# Approximate values from a learned model for real and hypothetical materials (not first-principles results)

[ML-r2SCAN] cubic Ru2ZrSi [Fm-3m, no. 225]: electron effective mass including polaronic renormalisation = 0.6 m₀
[ML-r2SCAN] orthorhombic Hf3Cu2Al7 [Cmmm, no. 65]: interband contribution to ε2 at 1.25 eV = 31
[ML-r2SCAN shifted to the HSE06 gap] monoclinic Ba2Zr6O11As2 [C2/m, no. 12]: refractive index extrapolated to infinite wavelength = 2.5
[ML-r2SCAN] tetragonal ScCu4P2 [P42/mnm, no. 136]: average volume per atom = 13 Å³ per atom
[ML-r2SCAN] cubic SrRuAl3 [Pm-3m, no. 221]: interband contribution to ε2 at 1.5 eV = 7
[ML-r2SCAN+rVV10 and r2SCAN] ZnAl2Te2Se2 [P1]: hole polaron effective mass = 0.6 m₀
[ML-r2SCAN] trigonal Fe2Cu4AuAl [P-3m1, no. 164]: real relative permittivity (n² − k²) at 633 nm = -7
[ML-r2SCAN] orthorhombic Cu5AlGe [Pma2, no. 28]: interband contribution to ε2 at 5 eV = 7.3
[ML-r2SCAN] orthorhombic La2Ir3Ga5 [Ibam, no. 72]: interband contribution to ε2 at 3 eV = 14
[ML-r2SCAN] orthorhombic K8Zn4P4H4Se5O15 [Pnma, no. 62]: theoretical density = 3.1 g/cc
[ML-r2SCAN, against HSE06's band edges] orthorhombic ZnGaAlO4 [Imma, no. 74], vanadium-for-Ga substitution: distance of the deepest charge transition level from the closer band edge = 2.3 eV
[ML-r2SCAN+rVV10 shifted to the HSE06 gap] C9H9BrO3 [P21]: reciprocal dispersive power = 24
[ML-r2SCAN+U] triclinic Li6Co2O7 [P-1, no. 2]: vibrational Helmholtz energy A_vib at 298 K = 63 meV atom⁻¹
[ML-r2SCAN+rVV10] NiAl(110)/ruthenium diboride-type OsB2(210) stack: equilibrium interfacial distance d0 = 1.2 Å
[ML-HSE06] monoclinic Ca2NiSnO4 [C2/m, no. 12]: FM stabilisation energy against the most favourable competing order = -14 meV per magnetic atom
[ML-r2SCAN] orthorhombic Ni5P [Cmmm, no. 65]: root-mean-square Fermi velocity = 2.8 ×10⁵ m/s